Machine-learning estimates, not calculations

Task: estimate the ML-estimated r²SCAN+rVV10 result for hexagonal Er (0001)/cubic Mo$_{3}$Al$_{2}$C (110).
Answer: work of interfacial separation 3.66 J m⁻²

Task: estimate the ML-estimated r²SCAN+rVV10 result for cubic PdAs$_{2}$ (100)/rhombohedral PtCoO$_{2}$ (0001).
Answer: work of interfacial separation 4.01 J m⁻²

Task: estimate the ML-estimated r²SCAN+rVV10 result for Pm-3m ScPd3(110) on P63/mcm Hf5Si3(10-11).
Answer: work of interfacial separation 4.1 J m⁻²

Task: estimate the ML-estimated r²SCAN+rVV10 result for cubic InSb (110)/cubic Ar (111).
Answer: work of interfacial separation 0.11 J m⁻²

Q: What does ML-estimated r²SCAN+rVV10 give for cubic Nb$_{3}$Pt (111)/orthorhombic CaSO$_{4}$ (100) (remark: this method failed a lab check: work of separation)?
A: The work of interfacial separation is 1.01 J m⁻².

Q: What does ML-estimated r²SCAN+rVV10 give for cubic LaBi (100)/cubic ScS (100)?
A: The work of interfacial separation is 0.59 J m⁻².

Q: What does ML-estimated r²SCAN+rVV10 give for cubic CdF$_{2}$ (110)/orthorhombic Sb$_{2}$Se$_{3}$ (101)?
A: The work of interfacial separation is 0.63 J m⁻².

Task: estimate the ML-estimated r²SCAN+rVV10 result for monoclinic HgCdO$_{2}$ (100)/tetragonal ThSiO$_{4}$ (110).
Answer: work of interfacial separation 0.98 J m⁻²

Task: estimate the ML-estimated r²SCAN+rVV10 result for I4/mmm Pt2Si(101) on P63/mmc Pt2B(10-10).
Answer: work of interfacial separation 2.87 J m⁻²

Task: estimate the ML-estimated r²SCAN+rVV10 result for TiAl (101) deposited on TiSi$_{2}$ (001) (C49 type) (remark: this method has passed no lab check, and failed one on pairs that react).
Answer: work of separation (WoS) 3.3 J m⁻²

Task: estimate the ML-estimated r²SCAN+rVV10 result for P213 RuSi(110) on P2/c GdTaO4(11-1).
Answer: work of interfacial separation 0.77 J m⁻²

Task: estimate the ML-estimated r²SCAN+rVV10 result for Cmcm VB(010) on P-3m1 SrZn2As2(10-11) (remark: this method failed a lab check: work of separation).
Answer: work of interfacial separation 2.15 J m⁻²

Q: What does ML-estimated r²SCAN+rVV10 give for orthorhombic TaNi$_{3}$ (001)/orthorhombic ZnGeN$_{2}$ (100) (remark: this method failed a lab check: work of separation)?
A: The work of interfacial separation is 2.98 J m⁻².

Task: estimate the ML-estimated r²SCAN+rVV10 result for cubic RbAu (110)/cubic SrTiO$_{3}$ (100).
Answer: work of interfacial separation 0.8 J m⁻²

Task: estimate the ML-estimated r²SCAN+rVV10 result for trigonal Ta$_{2}$C (01$\bar{1}$1)/cubic KZnF$_{3}$ (110) (remark: this method failed a lab check: work of separation).
Answer: work of interfacial separation 1.3 J m⁻²

Q: What does ML-estimated r²SCAN+rVV10 give for cubic NdMg$_{2}$ (111)/cubic PrB$_{6}$ (111)?
A: The work of interfacial separation is 2.37 J m⁻².